compound & method & remark & result \\
\hline
In$_{0.5}$Al$_{0.5}$As$_{0.3125}$P$_{0.6875}$/GaAs interface, pseudomorphic on GaAs$_{0.875}$Sb$_{0.125}$(110) & ML-HSE06 + SOC & this method failed a lab check & valence band lineup (In$_{0.5}$Al$_{0.5}$As$_{0.3125}$P$_{0.6875}$ measured from GaAs) -0.56 eV \\
InP/GaAs0.1875Sb0.8125 on GaAs(001) & ML-HSE06 + SOC & this method failed a lab check & conduction band lineup (GaAs$_{0.1875}$Sb$_{0.8125}$ measured from InP) 0.32 eV \\